{"formula": "glassy S84Ge11Se5", "xc": "ML-r2SCAN with HSE06's shift", "remark": "a learned potential made the glass; this method failed a lab check", "predicted Tauc gap [eV]": 2.35}
{"formula": "glassy Si0.82Y0.18O0.62N0.86", "xc": "ML-r2SCAN with HSE06's shift", "remark": "a learned potential made the glass; this method failed a lab check", "predicted Tauc gap [eV]": 4.63}
{"formula": "glassy La2O3-HfO2-TiO2 (molar ratio 39.9:30.8:29.4)", "xc": "ML-r2SCAN with HSE06's shift", "remark": "a learned potential made the glass; this method failed a lab check", "predicted Tauc gap [eV]": 4.69}
{"formula": "glassy B2O3-SiO2-CaO (molar ratio 56.2:29.7:14.1)", "xc": "ML-r2SCAN with HSE06's shift", "remark": "a learned potential made the glass; this method failed a lab check", "predicted Tauc gap [eV]": 7.48}
{"formula": "glassy ZrO2-Al2O3-Bi2O3 (molar ratio 63.9:29.9:6.1)", "xc": "ML-r2SCAN with HSE06's shift", "remark": "a learned potential made the glass; this method failed a lab check", "predicted Tauc gap [eV]": 4.72}
{"formula": "glassy P2O5-BaO (molar ratio 56.2:43.8)", "xc": "ML-r2SCAN with HSE06's shift", "remark": "a learned potential made the glass; this method failed a lab check", "predicted Tauc gap [eV]": 6.99}
{"formula": "glassy SiO2-WO3-ZnO (molar ratio 47:36:17)", "xc": "ML-r2SCAN with HSE06's shift", "remark": "a learned potential made the glass; this method failed a lab check", "predicted Tauc gap [eV]": 4.47}
{"formula": "glassy SiO2-P2O5-Y2O3 (molar ratio 81:10.1:8.9)", "xc": "ML-r2SCAN with HSE06's shift", "remark": "a learned potential made the glass; this method failed a lab check", "predicted Tauc gap [eV]": 6.91}
{"formula": "glassy SiO2-B2O3 (molar ratio 96.4:3.6)", "xc": "ML-r2SCAN with HSE06's shift", "remark": "a learned potential made the glass; this method failed a lab check", "predicted Tauc gap [eV]": 8.17}
{"formula": "glassy B0.68Mg0.19Si0.13O0.62N0.57", "xc": "ML-r2SCAN with HSE06's shift", "remark": "a learned potential made the glass; this method failed a lab check", "predicted Tauc gap [eV]": 5.01}
{"formula": "amorphous Sr85Ni15 oxide", "xc": "ML-r2SCAN with HSE06's shift", "remark": "a learned potential made the glass; this method failed a lab check", "predicted Tauc gap [eV]": 3.49}
{"formula": "glassy MgO-SiO2-Ta2O5 (molar ratio 52.8:34.8:12.4)", "xc": "ML-r2SCAN with HSE06's shift", "remark": "a learned potential made the glass; this method failed a lab check", "predicted Tauc gap [eV]": 5.32}
{"formula": "glassy Se61Ge21Si10As8", "xc": "ML-r2SCAN with HSE06's shift", "remark": "a learned potential made the glass; this method failed a lab check", "predicted Tauc gap [eV]": 1.61}
{"formula": "glassy Si0.67P0.33O0.97N0.8", "xc": "ML-r2SCAN with HSE06's shift", "remark": "a learned potential made the glass; this method failed a lab check", "predicted Tauc gap [eV]": 5.32}
{"formula": "glassy Se69La19Sb12", "xc": "ML-r2SCAN with HSE06's shift", "remark": "a learned potential made the glass; this method failed a lab check", "predicted Tauc gap [eV]": 1.66}
{"formula": "glassy La2O3-TiO2-SrO (molar ratio 55:29.5:15.5)", "xc": "ML-r2SCAN with HSE06's shift", "remark": "a learned potential made the glass; this method failed a lab check", "predicted Tauc gap [eV]": 4.67}
{"formula": "glassy TiO2-La2O3 (molar ratio 82.4:17.6)", "xc": "ML-r2SCAN with HSE06's shift", "remark": "a learned potential made the glass; this method failed a lab check", "predicted Tauc gap [eV]": 4.27}
{"formula": "glassy SnO2-CaO (molar ratio 81:19)", "xc": "ML-r2SCAN with HSE06's shift", "remark": "a learned potential made the glass; this method failed a lab check", "predicted Tauc gap [eV]": 2.57}
{"formula": "amorphous Al41Y41Ga18 oxide", "xc": "ML-r2SCAN with HSE06's shift", "remark": "a learned potential made the glass; this method failed a lab check", "predicted Tauc gap [eV]": 5.14}
{"formula": "glassy Sn50S20Te17Ge13", "xc": "ML-r2SCAN with HSE06's shift", "remark": "a learned potential made the glass; this method failed a lab check", "predicted Tauc gap [eV]": 0.30}
{"formula": "glassy Se80Ge13In7", "xc": "ML-r2SCAN with HSE06's shift", "remark": "a learned potential made the glass; this method failed a lab check", "predicted Tauc gap [eV]": 1.54}
{"formula": "glassy Te51Nb33Ta13Sb3", "xc": "ML-r2SCAN with HSE06's shift", "remark": "a learned potential made the glass; this method failed a lab check", "predicted Tauc gap [eV]": 1.65}
{"formula": "glassy Ta2O5-La2O3 (molar ratio 72:28)", "xc": "ML-r2SCAN with HSE06's shift", "remark": "a learned potential made the glass; this method failed a lab check", "predicted Tauc gap [eV]": 4.85}
{"formula": "glassy Al2O3-MgO-TiO2 (molar ratio 41.8:32.6:25.5)", "xc": "ML-r2SCAN with HSE06's shift", "remark": "a learned potential made the glass; this method failed a lab check", "predicted Tauc gap [eV]": 4.49}
{"formula": "glassy SiO2-Na2O-ZrO2 (molar ratio 77.7:14.3:8)", "xc": "ML-r2SCAN with HSE06's shift", "remark": "a learned potential made the glass; this method failed a lab check", "predicted Tauc gap [eV]": 5.95}
{"formula": "glassy GeO2-TiO2 (molar ratio 57:43)", "xc": "ML-r2SCAN with HSE06's shift", "remark": "a learned potential made the glass; this method failed a lab check", "predicted Tauc gap [eV]": 4.56}
{"formula": "glassy lanthanum oxynitride (N/(N+O) = 0.33)", "xc": "ML-r2SCAN with HSE06's shift", "remark": "a learned potential made the glass; this method failed a lab check", "predicted Tauc gap [eV]": 2.78}
{"formula": "glassy Ta2O5-Al2O3-Ga2O3 (molar ratio 70:15:15)", "xc": "ML-r2SCAN with HSE06's shift", "remark": "a learned potential made the glass; this method failed a lab check", "predicted Tauc gap [eV]": 4.79}
{"formula": "amorphous Ti68Hf23Si9 oxide", "xc": "ML-r2SCAN with HSE06's shift", "remark": "a learned potential made the glass; this method failed a lab check", "predicted Tauc gap [eV]": 4.15}
{"formula": "glassy Se41Ge38Sn21", "xc": "ML-r2SCAN with HSE06's shift", "remark": "a learned potential made the glass; this method failed a lab check", "predicted Tauc gap [eV]": 0.57}
{"formula": "glassy B2O3-SiO2-Nb2O5 (molar ratio 39.3:57.1:3.6)", "xc": "ML-r2SCAN with HSE06's shift", "remark": "a learned potential made the glass; this method failed a lab check", "predicted Tauc gap [eV]": 5.55}
{"formula": "glassy Te41Si21Sb19Se19", "xc": "ML-r2SCAN with HSE06's shift", "remark": "a learned potential made the glass; this method failed a lab check", "predicted Tauc gap [eV]": 1.21}